Surrogate-model predictions

the Bi2Al4O9(100)/AlP(110) interface was studied in ML-estimated r2SCAN+rVV10, where its work of separation equals 1.3 J/m².
the Hf3Si2(100)/tetragonal YSi2(101) interface was studied in ML-estimated r2SCAN+rVV10, where its work of separation equals 2.97 J/m².
F-43m GaSb(111)A on Pnma GeS(100) was studied in ML-estimated r2SCAN+rVV10, where its work of separation equals 0.43 J/m².
Within ML-estimated r2SCAN+rVV10, P-6m2 MoP(10-11) on Fm-3m KBr(110) (remark: this method failed a lab check: work of separation) is found to have a work of separation of 0.53 J/m².
Within ML-estimated r2SCAN+rVV10, the YB2(11-20)/V(100) interface is found to have a work of separation of 3.43 J/m².
Within ML-estimated r2SCAN+rVV10, the YIr2(110)/NiSb2(010) interface is found to have a work of separation of 2.86 J/m².
Within ML-estimated r2SCAN+rVV10, the PrB6(111)/AlInP2(100) [zincblende (110)] interface (remark: this method failed a lab check: work of separation) is found to have a work of separation of 0.99 J/m².
the Ta2N(10-10)/Sr2Sn(100) interface was studied in ML-estimated r2SCAN+rVV10 (remark: this method failed a lab check: work of separation), where its work of separation equals 1.9 J/m².
the AlGaAs2(100) [zincblende (110)]/cubic CdS(110) interface was studied in ML-estimated r2SCAN+rVV10, where its work of separation equals 1.62 J/m².
Within ML-estimated r2SCAN+rVV10, the Pt2B(10-10)/BaI2(001) interface (remark: this method failed a lab check: work of separation) is found to have a work of separation of 0.61 J/m².
the HfB2(11-20)/Ca2SnO4(010) interface was studied in ML-estimated r2SCAN+rVV10 (remark: this method failed a lab check: work of separation), where its work of separation equals 3.15 J/m².
Within ML-estimated r2SCAN+rVV10, the BP(110)/PrScO3(001) interface is found to have a work of separation of 1.87 J/m².
Within ML-estimated r2SCAN+rVV10, Pm-3m SmRh(111) on Im-3m Fe(110) is found to have a work of separation of 3.4 J/m².
Pnma Cr3C2(001) on R-3 CaSnO3(10-14) was studied in ML-estimated r2SCAN+rVV10 (remark: this method failed a lab check: work of separation), where its work of separation equals 2.87 J/m².
the PtSb(10-11)/CaF2(110) interface was studied in ML-estimated r2SCAN+rVV10 (remark: this method failed a lab check: work of separation), where its work of separation equals 0.49 J/m².
Within ML-estimated r2SCAN+rVV10, the ZrC(100)/rhombohedral LaAlO3(01-12) interface (remark: this method failed a lab check: work of separation) is found to have a work of separation of 1.08 J/m².